| crystal | space group | case | theory | remark | result |
|---|---|---|---|---|---|
| Rb3SbTe4(100) surface | No. 62 | - | ML-r2SCAN+rVV10 | - | E_vac − E_VBM 4.5 eV |
| Ti in an hcp Co matrix (T = 450 K) | - | - | ML-r²SCAN | - | grain boundary segregation free energy -0.3 eV |
| GaSb0.125As0.875–In0.5Al0.3125Ga0.1875P heterointerface, coherently strained to (001)-oriented In0.75Al0.25P | - | - | ML-HSE06+SOC | this method failed a lab check | conduction band discontinuity ΔE_c (positive if higher in the second layer) 0.4 eV |
| Li5SbO3Br2 | Pnnm | - | ML-r²SCAN | - | electron effective mass m* 1.4 mₑ |
| Bi16Ca4S21O7 | No. 74 | - | ML-HSE06 | - | estimated electronic band gap 1.4 eV |
| Nb6C5/β-Ga2O3 (-201) | - | - | ML-r²SCAN | - | specific interfacial energy -0.1 J m-2 |
| Sr0.53Al0.47O0.697N0.359 glass | - | - | an ML model of a learned potential | - | volumetric mass density 3.9 g cm⁻³ |
| LiTbBeSe3 | Cmcm | - | ML-HSE06 | 4f levels left out | estimated electronic band gap 2.4 eV |
| Ni3Ca2Na6Ba2Ge11 | No. 176 | - | ML-r²SCAN | - | estimated electronic band gap 0.0 eV |
| KTaO3–SrSnO3 heterointerface, coherently strained to (001)-oriented LaScO3 | - | - | an ML model of a dielectric-dependent hybrid+SOC | this method failed a lab check | conduction band discontinuity ΔE_c (positive if higher in the second layer) 0.1 eV |
| Pt2InP | P-3m1 | - | ML-r2SCAN+rVV10 | - | estimated electronic band gap 0.0 eV |
| ZnCu2GeS4 | No. 31 | Sb-for-Ge substitution (SbGe) | ML-r2SCAN with HSE06 band edges | further charges may be stable | (+/0) donor level above the valence band 0.7 eV |